At the ML-r²SCAN level, the W-Rh-Pd compound W2Rh9Pd [P4/mmm, no. 123] shows a lowest principal unscreened plasma frequency of 3.95 eV.